Estimated by a model fitted to DFT

| Crystal | Symmetry | System | Functional | Remark | Result |
|---|---|---|---|---|---|
| Hf0.5Zr0.5O2 in hafnia's polar orthorhombic form, with Hf and Zr in alternate (001) planes | - | nearest-neighbor pair of C in place of one O atom and As replacing a Hf atom | ML-HSE06 | - | binding energy of the pair in charge state -3 0.6 eV |
| β-Ga2O3 | - | Ti_Ga-C_i complex | ML-estimated HSE06 | - | binding energy with pair and constituents neutral 0.34 eV |
| wurtzite ZnO | P6_3mc, #186 | complex formed by sulfur at the oxygen position and a vanadium interstitial defect | ML-estimated HSE | - | binding energy (positive if they attract) (Fermi level at the conduction band's bottom) 0.1 eV |
| monoclinic HfO2 | P21/c | single Te atom replacing O as a nearest neighbour of interstitial F | ML-HSE06 | - | binding energy with the Fermi level at the conduction band's bottom 0.6 eV |
| diamond cubic Si | Fd-3m | C occupying one Si site next to one Co atom in an interstitial position | ML-predicted HSE06 | - | complex binding energy with E_F at the conduction band's bottom 0.08 eV |
| α-Al2O3 | - | 1NN complex of Ga on the Al sublattice with a single La atom replacing Al | ML-predicted HSE06 | shallow levels aren't counted | location of ε(0/-2) above the valence band edge 7.32 eV |
| 3C-SiC | F-43m | 1NN complex of the C_Si substitutional defect with a single Ge atom replacing Si | ML-predicted HSE06 | - | binding energy evaluated at the conduction band's bottom 0.02 eV |
| rhombohedral LaAlO3 | - | Hf-on-Al substitution immediately neighbouring Cd on the Al sublattice | surrogate HSE06 | - | fixed-charge binding energy (q = 0) 0.25 eV |
| C | Fd-3m | In on C's site next to interstitial H | surrogate HSE06 | shallow levels aren't counted | transition level below conduction band (0/-1) 0.72 eV |
| wurtzite GaN | P63mc | Mo on Ga's site next to O on N's site | ML-estimated HSE06 | shallow levels aren't counted | +2/+1 level relative to the VBM 1.72 eV |
| rock-salt MgO | - | substitutional Cd on the Mg sublattice next to I at an O site | ML-HSE06 | shallow levels aren't counted | +2/+1 level below the conduction band minimum 5.79 eV |
| wurtzite AlN | - | complex of the As_N substitutional defect and Be at a site normally held by Al at nearest-neighbour separation | ML-estimated HSE06 | shallow levels aren't counted | thermodynamic +3/+2 level above the valence band 0.64 eV |
| monoclinic ZrO2 | P21/c | Hf_Zr-Cu_i complex | ML-HSE06 | shallow levels aren't counted | E(+3/+2) − E_VBM 0.52 eV |
| zinc-blende GaP | F-43m | Zr in place of one Ga atom paired with a Li interstitial | ML-estimated HSE06 | - | binding energy (positive if they attract) (Fermi level at the valence band's top) -0.23 eV |
| anatase TiO2 | I41/amd | Mo_Ti-Nb_Ti complex | surrogate HSE06 | shallow levels aren't counted | transition level above valence band (+3/+2) 2.85 eV |
| quartz-type GeO2 | - | Na at a Ge site beside a Hf atom occupying a Ge site | ML-HSE06 | shallow levels aren't counted | -2/-3 charge-state transition energy above the VBM 3.53 eV |
| hexagonal BN | - | one Ti atom in place of a host B atom next to the B-on-N substitution | ML-predicted HSE06 | - | fixed-charge binding energy (q = +1) 0.79 eV |
| zinc-blende GaSb | - | Mo on Ga's site next to Te on Sb's site | ML-predicted HSE06 | shallow levels aren't counted | transition level above valence band (+1/0) 0.3 eV |
| bixbyite In2O3 | - | Ge_In-La_In complex | ML-estimated HSE06 | - | pair binding energy (Ge_In(+1) + La_In(0) → Ge_In–La_In(+1)) 0.2 eV |
| InGaZnO4 | P2/m | O at an interstitial site in the first coordination shell of Sr substituting for Zn, an ordered alloy | estimated HSE06 | shallow levels aren't counted | +1/0 thermodynamic level below the CBM 2.15 eV |
| zinc-blende GaAs | F-43m | As on the Ga site paired with F at an As site | estimated HSE06 | - | binding energy (positive if they attract) (between neutral defects) 2.06 eV |
| c-BAs | - | yttrium replacing a boron atom beside carbon on the arsenic site | surrogate HSE06 | - | pair binding energy for a Fermi level at mid-gap 0.87 eV |